Estimates, from a fitted model

For each compound: ML-estimated total thermal conductivity [W/(m K)]; ML-estimated characteristic Debye temperature [kelvins]
ZnS0.1O0.9 = 11.2 410
Yb1.43Sc0.57Si2O7 (C2/m, #12) = 3.97 527
Sr3BAs3 = 1.72 227
CePd3Cu2 = 30.2 289
Zr6.22Mn0.73Se0.8S1.25 = 3.70 311
VPdSb = 3.37 231
LiS (lithium disulfide) = 2.45 401
ClMoO4Tm = 2.98 291